Machine-learning estimates for possibly hypothetical materials (not simulated directly).

We ran ML-r2SCAN and r2SCAN+rVV10 on Sr3Sb4 (space group Fdd2) and found that its ε_ion is 6.3. When NiSnO3 (space group R3c, No. 161) is calculated with ML-r²SCAN, the ε_ion is 6.9. When Mg6At4I2O3 (space group Fmmm) is calculated with ML-r2SCAN and r2SCAN+rVV10, the ε_ion is 5.8. When PdS2 (space group P21/c, No. 14) is calculated with ML-r²SCAN, the ε_ion is 0.95. When Li4Ba3Ge2N6 (space group C2/m, No. 12) is calculated with ML-r²SCAN, the ε_ion is 18.9. When Ca13In4Ga6P12O6 (space group P63/mmc, No. 194) is calculated with ML-r²SCAN, the ε_ion is 9.8. When Ca3MoO6 (space group Ia-3, No. 206) is calculated with ML-r2SCAN+U and PBEsol+U, the ε_ion is 14.1. We ran ML-r²SCAN on Os4ZnAl6Si (space group C2, No. 5) and found that its ε_ion is 19.4. When La3NiInSe7 (space group P63, No. 173) is calculated with ML-r2SCAN and HSE06, the ε_ion is 9.7. When PdSn2F6 (space group P21/c, No. 14) is calculated with ML-r²SCAN, the ε_ion is 5.7. When LiMg2InSe4 (space group I-42m, No. 121) is calculated with ML-r2SCAN and r2SCAN+rVV10, the ε_ion is 2.56. When SrNd2ZnO5 (space group I4/mcm, No. 140) is calculated with ML-r²SCAN, the ε_ion is 23.2. We ran ML-r²SCAN on MnZn3Ag3P2O14 (space group Cmmm, No. 65) and found that its ε_ion is 7.3. We ran ML-r²SCAN on Li2NiSnTe2O8 (space group Cc, No. 9) and found that its ε_ion is 8.4. We ran ML-r2SCAN and r2SCAN+rVV10 on SrLaKTe3 (space group Cmcm) and found that its ε_ion is 6.1. When Zn26GeS27 (space group F-43m, No. 216) is calculated with ML-r2SCAN and r2SCAN+rVV10, the ε_ion is 3.90.